A fitted model's guesses for materials that may not exist (not calculations)

When tetragonal Sr3YN3 (#123) is calculated with ML-r2SCAN, the basal-plane hole effective mass is 0.85 mₑ.
We ran ML-r2SCAN on CaZr3S4 (Fmmm) and found that its ν is 0.269.